Neural-network predictions (not calculations).

Bi2 Hf1 Rh2 Ti1 [Pm, no. 6] by ML-r2SCAN meta-GGA → CBM effective mass 0.97 m0